Machine-learning estimates, not calculations

{"formula": "3C-SiC", "sg": "F-43m", "case": "1NN complex of Be occupying one Si site with the Co interstitial", "xc": "ML-predicted HSE06", "fixed-charge binding energy (q = 0) [eV]": 2.46}